Estimates, from a fitted model

For each compound: ML-estimated volume resistivity [μΩ-cm]; ML-estimated Debye characteristic temperature [kelvin]; ML-estimated formation enthalpy [eV/atom]; ML-estimated modulus of compression [GPa]
Tb2Ge5Rh3 (Ibam) 150 308 -0.8 130
As2 Co2 Cs1 100 247 -0.41 47
K0.8075Rb0.1425Ni1.86Se2 240 196 -0.63 37
Ir3 Si2 Ta1 120 299 -0.66 260
Mg3Cd0.72Cu0.28N0.95 52 440 -0.44 79
Co0.3Ni0.7Ge (P213) 46 368 -0.28 150
Ge4 Ni1 Tb1 45 325 -0.51 100
B2 C1 Co2 Mn1 80 591 -0.24 220